A machine-learned model estimated all of the following values to approximate the stated functional; they are not calculations or measurements. Some random noise has been added.

With the ML-r2SCAN functional, the work of separation after relaxation for PdCoO2(01-12) (delafossite structure) covered first with a sheet density of 1.3e15 C atoms per cm² and then with Fe(110) (remark: not checked against measurements) works out to 1.5 J/m².
The ML-r2SCAN number for the interface segregation energy of interstitial Ag at the Si(111) face beneath a layer of VGe2 (remark: an idealized interface) is -2.05 eV.
We consider an interstitial Al atom attached to the dopant-decorated vacancy Be3V in Si (remark: all defects neutral), for which the ML-HSE06 interstitial trapping energy is 3.4 eV.
At the ML-r2SCAN level, the bulk-to-interface transfer energy (dopant energy at the best interface site minus that in the semiconductor) for substitutional Se at the plane of contact between TaB (relaxed from COD 2310099) and SiGe(110) (remark: an idealized interface) is -2.8 eV.
Within the ML-r2SCAN approximation, the segregation energy (negative when the best interface site is more stable than a site inside the semiconductor) for the B-on-Si substitution placed at the Al (fcc)-on-Si(110) interface (remark: an idealized interface) takes the value about -0.81 eV.
